ML estimates for real and hypothetical materials

ML-DFT-r2SCAN run on Fe3Zr on SiO2 (remark: a learned potential made the glass; this method failed a lab check) finished: effective work function = 3.79 eV
ML-r²SCAN+rVV10 with HSE06 band edges run on P42/nmc ZrO2(100) on P-3m1 CaCd2As2(0001) finished: valence band lineup (film measured from the substrate) = -3.63 eV
ML-DFT-r2SCAN run on KTi2SbO6 (space group No. 28) finished: m_e* = 2.76 m_e
ML-DFT-r2SCAN run on amorphous Zr29Cu51Bi20 (remark: a learned potential made the glass) finished: energy of formation = -0.05 eV per atom
ML-r²SCAN+rVV10 with HSE06 band edges run on Bi(0001)–TiO2-ended SrTiO3(001) interface finished: n-type Schottky barrier height = 0.77 eV
ML-r²SCAN+U+rVV10 run on CsCaCdCl5 (space group No. 15) finished: m_e* = 0.53 m_e
ML-r²SCAN+rVV10 with HSE06 band edges run on AlSb, substitutional Au on the Al site (Au_Al) (remark: further charges may be stable) finished: acceptor level (0/−) above E_v = 0.53 eV
ML-r²SCAN+rVV10 run on Ca4Sn2HgPd2I18 (space group No. 5) finished: m_e* = 1.40 m_e
ML-DFT-r2SCAN run on Ti2Ga on H-terminated diamond(110) finished: interfacial energy = 0.92 J m-2
ML-r²SCAN+rVV10 run on non-crystalline GaSbS (atomic ratio Ga:Sb:S = 23:12:65) (remark: a learned potential made the glass) finished: elastic modulus = 27.3 GPa
ML-DFT-PBEsol run on CuSi2 (space group No. 180), (10-10) slab finished: surface energy = 1.00 J m-2
ML-PBEsol + spin-orbit coupling run on SrZnIn6 (space group No. 123) finished: electrical resistivity at 300 K = 24.8 μΩ·cm
ML-r²SCAN+rVV10 run on Ca5CuO6 (space group No. 12), (101) slab finished: ionization energy = 3.78 eV
ML-r²SCAN and PBEsol+U run on Cd2In3GaTe8 (space group No. 1) finished: high-frequency dielectric constant ε_∞ = 9.4
ML-HSE06 + spin-orbit coupling run on AlxGa1−xP (x = 0.625)–AlAs1−xSbx (x = 0.125) heterointerface on GaAs(001) (remark: this method failed a lab check) finished: conduction band lineup (second layer measured from the first layer) = 0.22 eV
ML-r²SCAN+U on a learned potential's paths run on CoPdO2 (space group No. 166), interstitial O (O_i) diffusion, path: the easiest finished: activation energy for migration = 1.26 eV